Estimated by a model fitted to DFT

formula, case, theory, result
zinc-blende AlAs, F atom occupying an As site paired with a Sc_Al substitution, estimated HSE06, equilibrium binding energy at mid-gap 0.92 eV
baddeleyite (ZrO2), nearest-neighbour configuration of Sc at a site normally held by Zr and substitutional Sb on the Zr site, ML-HSE06, Fermi-level-dependent binding energy at the conduction band's bottom -0.07 eV